Machine-learning estimates, not calculations

| Formula | System | Functional | Binding energy for K_C(0) + Si_C(0) → K_C–Si_C(0) [eV] |
|---|---|---|---|
| cubic diamond (C) | potassium at a carbon site next to a silicon atom occupying a carbon site | ML-estimated HSE06 | 1.76 |